Estimated by a model fitted to DFT

InTe(100) grown on Pd(111)
functional: ML-predicted r2SCAN+rVV10
work of separation: 2.3 J/m²

Pm-3m Ni3Ge(100) on Fd-3m LuRh2(110)
functional: ML-predicted r2SCAN+rVV10
work of separation: 4.3 J/m²

Ag(110) grown on Zr5Ge3(10-10)
functional: ML-predicted r2SCAN+rVV10
work of separation: 2.7 J/m²

Pn-3m SiC2N4(111) on Fm-3m K2Se(111)
functional: ML-predicted r2SCAN+rVV10
work of separation: 1 J/m²

HfGeO4(001) grown on Cr2O3(10-11)
functional: ML-predicted r2SCAN+rVV10
work of separation: 1.8 J/m²

δ-NbN(100) grown on ZrC(100)
functional: ML-predicted r2SCAN+rVV10
work of separation: 1.7 J/m²

Al(111) on Zr-ended CaZrO3(010) (orthorhombic perovskite structure)
functional: ML-predicted r2SCAN+rVV10
remark: this method failed a lab check: a work of adhesion's change between two substrates
work of separation: 1.3 J/m²

Cu(100) grown on TaAs(103)
functional: ML-predicted r2SCAN+rVV10
work of separation: 2.4 J/m²